Estimates, from a fitted model

Each compound, then its ML-estimated work function Φ [electron volts]
Ca0.72Sn0.28S is 3.9
O4 Pd1 Sb2 is 5.3
Bi1 Cs1 P2 Se6 is 4.7
As2 Se4 Si1 is 5.2
Cs1 N2 Ni2 is 2.1
Ba0.6Eu0.4Sn3 is 3.4
B0.67C0.63N0.37 is 4.8
PbBi1.11Sn0.89Te4 is 5.1
Cu3 Si1 Tm3 is 3.2
ordered In0.5Al0.5As is 4.6
Na5C4OClMn2 is 3.2
H5 N2 O3 Sn1 Ta1 is 4.7
H5PbC2SeClN6 is 5.1
Sn3Pt2S10 is 5.2
diiron trisulfide (Fe2S3) is 5.1
LaB5.89Ga0.2 is 2.9
Ge1 P2 S6 is 5.3
Ba2 O5 Zn1 is 4.4
As1 Na3 Se4 is 4.7
Cr2Rh3 is 4.7
B7 Co18 Si8 is 4.9
Ba1 Pd1 is 2.4
Au0.4Pd0.6 is 5.2
Dy1 Se3 is 5.0
ZrS1.12Se0.88 is 5.3
O6 Sm1 is 5.4
As1 Fe1 Rb1 is 2.1
P63mc Zn1.22Sn0.78O2 is 4.9
ScGa3N4 is 4.7
As5 Cs1 Fe1 Ni4 Sr2 is 1.5
La0.09Sr0.91B6 is 3.0
LiAl0.15Ga0.85O2 is 4.8